According to ML-r2SCAN, Sc6ZnIn [P4/mmm, tetragonal] has a volume-specific absorption cross-section σ_abs/V of a small sphere in H₂O (400–700 nm) of 24.5 μm²/μm³.